ML estimates for known or invented materials (not simulated directly):

Calculations on Pr2O2Se(01-11) deposited on SrSnO3(010), lattice match 2 with ML-r2SCAN+rVV10 with HSE06 band edges (remark: 4f levels left out) yield a VBO (Pr2O2Se − SrSnO3) of 2.0 eV.
Calculations on the Si1−xGex (x = 0.1875)–Si0.28125Ge0.59375Sn0.125 heterointerface, coherently strained to (001)-oriented Si with ML-HSE06+SOC (remark: this method failed a lab check) yield a CBO (Si0.28125Ge0.59375Sn0.125 − Si0.8125Ge0.1875) of 0.1 eV.